Surrogate-model predictions

Within ML-r2SCAN+rVV10, Sb₂Te₂Se (0001) (R3̄m) covered by PtGe (101) (Pnma) (remark: this method failed a lab check: work of separation) is found to have an interfacial work of separation of 0.77 J/m².
Within ML-r2SCAN+rVV10, F-43m TmNiSb(100) on R-3m LiCoO2(10-14) is found to have an interfacial work of separation of 1.85 J/m².
Hf₃Al₃C₅ (0001) (P6₃/mmc) covered by Y₄C₅ (010) (Pbam) was studied in ML-r2SCAN+rVV10, where its interfacial work of separation equals 2.55 J/m².
MgCu₂ (100) (Fd3̄m) covered by W (100) (Pm3̄n) was studied in ML-r2SCAN+rVV10, where its interfacial work of separation equals 4.48 J/m².